Estimated by a model fitted to DFT

| Compound | Symmetry | Case | Theory | Remark | Result |
|---|---|---|---|---|---|
| Ga2O3 | - | -3 state of N atom at an interstitial site, β-phase | ML-r2SCAN | - | migration enthalpy 1.85 eV |
| α-quartz SiO2 | P3221 | B_Si-O_i complex | ML-estimated HSE06 | shallow levels aren't counted | (0/-1) level measured from the valence band maximum 3.25 eV |
| monoclinic HfO2 | - | nearest-neighbor pair of an extra, interstitial hydrogen atom and arsenic at a hafnium site | estimated HSE06 | shallow levels aren't counted | transition level above valence band (-2/-4) 5.14 eV |
| h-BN | P63/mmc | O_i interstitial beside substitutional La on the B sublattice | estimated HSE06 | - | binding energy for La_B(0) + O_i(-2) → La_B–O_i(-2) 1.81 eV |
| SiC | - | Co_C–V_C pair in the 0 charge state, 3C | surrogate HSE06 | - | kinetic barrier to long-range diffusion 5.23 eV |
| rhombohedral LaAlO3 | - | N on O's site next to P on Al's site | ML-HSE06 | - | binding energy of the complex formed via N_O(+4) + P_Al(+2) → N_O–P_Al(+6) -0.9 eV |
| zircon, ZrSiO4 | - | nearest-neighbour configuration of a single P atom replacing Si and As substituting for Si | ML-HSE06 | - | neutral binding energy 2.44 eV |
| zinc-blende GaAs | F-43m | O on As's site next to Ti on Ga's site | surrogate HSE06 | - | binding energy (positive if they attract) (Fermi level at the valence band's top) 0.04 eV |
| diamond cubic Si | Fd-3m | complex of Cu at an interstitial site and As at a site normally held by Si at nearest-neighbour separation | ML-predicted HSE06 | - | binding energy (positive if they attract) (As_Si(+1) + Cu_i(0) + e⁻ → As_Si–Cu_i(0)) 0.43 eV |
| C | Fd-3m | Si atom at an interstitial site, q = +4, diamond-cubic | ML-r2SCAN | - | migration enthalpy 2.8 eV |
| alpha-SnO | - | C in place of one O atom paired with an extra, interstitial Na atom | ML-estimated HSE06 | - | charge-neutral pair binding energy 0.27 eV |
| anatase TiO2 | - | In on the Ti sublattice and the Ba_Ti substitutional defect on neighbouring sites | ML-estimated HSE06 | - | defect-pair binding energy for Ba_Ti(-2) + In_Ti(-1) → Ba_Ti–In_Ti(-3) -0.13 eV |
| AlN | - | Mg replacing Al paired with the vanadium interstitial | surrogate HSE06 | - | binding energy of the complex for Mg(Al)⁻¹ + vanadium(i)⁺² ⇌ (Mg(Al)-vanadium(i))⁺¹ (positive if bound) 1.44 eV |
| θ-Al2O3 | - | Nb_Al substitution next to substitutional Si on the Al sublattice | estimated HSE06 | shallow levels aren't counted | ε(0/-1) − E_V 6.08 eV |
| zinc-blende ZnTe | - | complex of germanium replacing a zinc atom and interstitial chromium | estimated HSE06 | - | binding energy (positive if they attract) (between neutral defects) 0.38 eV |
| rhombohedral YOF | - | Na interstitial in the +1 charge state | ML-predicted r2SCAN | - | long-range migration barrier 1.93 eV |
| GaP | - | interstitial Pt atom in the +2 charge state, zinc-blende | ML-estimated r2SCAN | - | activation energy for migration 1 eV |
| bixbyite In2O3 | Ia-3 | Al occupying one In site and the Si_O substitutional defect side by side | surrogate HSE06 | - | binding energy (positive if they attract) (between neutral defects) 0.64 eV |
| crystalline InGaZnO4, with Ga and Zn ordered in rows | - | Sc on In's site next to interstitial O | ML-estimated HSE06 | - | binding energy (positive if they attract) (Sc_In(+1) + O_i(+1) → Sc_In–O_i(+2)) 0.55 eV |
| cubic Y2O3 | Ia-3 | one Y atom in place of a host O atom directly beside a single Nb atom replacing Y | ML-HSE06 | - | fixed-charge binding energy (q = +2) 1.34 eV |
| BAs | F-43m | La_B–V_B pair in charge state -1, zinc-blende | ML-r2SCAN | - | kinetic barrier to long-range diffusion 3.86 eV |
| monoclinic ZrO2 | - | Re atom occupying a Zr site next to W substituting for Zr | ML-estimated HSE06 | shallow levels aren't counted | (-1/-2) level measured from the valence band maximum 4.84 eV |
| β-Si3N4 | - | Hf on Si's site next to Te on N's site | ML-estimated HSE06 | shallow levels aren't counted | +1/0 ionization level above the VBM 3.62 eV |
| GaN | - | Ta(i) with charge +4, wurtzite | ML-r2SCAN | - | rate-limiting migration barrier 1.67 eV |
| HfSiO4 | I41/amd | Be on Si's site next to W on Si's site | ML-estimated HSE06 | - | equilibrium binding energy at mid-gap 1.4 eV |
| HfZrO4 | Pc | extra Cr atom between lattice sites next to As on the Zr sublattice, an ordered alloy | ML-HSE06 | shallow levels aren't counted | position of the +4/+3 level above the VBM 1.86 eV |
| hexagonal La2O3 | - | Zn_La-Ni_i complex | estimated HSE06 | shallow levels aren't counted | +2/+1 charge-state transition energy above the VBM 1.03 eV |
| MgO | Fm-3m | As migration by the vacancy mechanism, rock-salt, on Mg's site, paired with a vacancy of Mg, charge +1 | surrogate r2SCAN | - | migration barrier 2.93 eV |
| zinc-blende ZnSe | - | Y on the Zn site paired with a Zn vacancy, q = -1 | estimated r2SCAN | - | rate-limiting migration barrier 1.66 eV |
| ZrN | - | Mn_N + V_N complex, rock-salt | ML-predicted r2SCAN | - | diffusion barrier 3.68 eV |
| wurtzite BeO | - | N-on-O substitution and Cu on the Be sublattice on neighbouring sites | ML-estimated HSE06 | shallow levels aren't counted | location of ε(-1/-2) above the valence band edge 5.53 eV |
| wurtzite ZnO | P63mc | P on O's site next to Sc on Zn's site | ML-HSE06 | shallow levels aren't counted | +1/0 level below the conduction band minimum 1.6 eV |